Zn3Be3Ti2Ba2N8 (space group No. 15) | ML-r2SCANh | static relative permittivity: 17.2